# Surrogate-model predictions for materials that may not exist (not calculations)

* WB2(0001) on LaMg3(111): ML-r2SCAN+rVV10 contact potential 2.20 eV
* ZrNi3(10-10) on Mg(10-10): ML-r2SCAN+rVV10 contact potential 1.06 eV
* Ag(111) on TaAs2(100): ML-r2SCAN+rVV10 contact potential -0.48 eV
* TiSi(001) on PdCu3(111): ML-r2SCAN+rVV10 contact potential -0.97 eV